# Surrogate-model predictions for real and hypothetical materials

Task: estimate the ML-r²SCAN+rVV10 result for the RbNa$_{2}$P(111) surface (space group Fm$\bar{3}$m).
Answer: ionization potential (IP) 1.8 eV

Q: What does ML-DFT (r2SCAN) give for the NaBaBP$_{2}$(010) surface (space group Fmmm)?
A: The ionization potential (IP) is 3.4 eV.

Q: What does ML-DFT (r2SCAN) give for the (30-1) surface of RbSbSe2 (space group C2/c)?
A: The ionization potential (IP) is 4.5 eV.

Task: estimate the ML-DFT (r2SCAN) result for the NaGaGe$_{2}$N$_{4}$(010) surface (space group Pc).
Answer: ionization potential (IP) 4.9 eV